Surrogate-model predictions

| crystal | functional | separation work [J/m^2] |
|---|---|---|
| tetragonal Pb2ZrTiO6(100) [perovskite (110)] with a cubic Tl2PtCl6(110) overlayer | ML-estimated r²SCAN+rVV10 | 0.4 |